K6AlTe3O7F13 (C2/m)
functional: ML-r²SCAN + SOC
valence-band spin-splitting strength αv: 0.0000 eV Å

K3HTe (Pm-3m)
functional: ML-r²SCAN + SOC
valence-band spin-splitting strength αv: 0.0000 eV Å

Lu₂Zn₆Se₇O₁₇ (P1̄, triclinic)
functional: ML-r²SCAN + SOC
valence-band spin-splitting strength αv: 0.0000 eV Å

TeS₂ (tellurium disulfide) (P31m, trigonal)
functional: ML-r²SCAN + SOC
valence-band spin-splitting strength αv: 0.6332 eV Å

Ba₃B₂HfO₈ (P3̄m1, trigonal)
functional: ML-r²SCAN + SOC
valence-band spin-splitting strength αv: 0.0000 eV Å

Na₃CeSe₆N₄O₁₂F₇ (P1̄, triclinic)
functional: ML-r²SCAN + SOC
valence-band spin-splitting strength αv: 0.0000 eV Å

Ca₆N₃Br₂Cl (P3̄m1, trigonal)
functional: ML-r²SCAN + SOC
valence-band spin-splitting strength αv: 0.0000 eV Å

YBi3O6 (R3c)
functional: ML-r²SCAN + SOC
valence-band spin-splitting strength αv: 0.1154 eV Å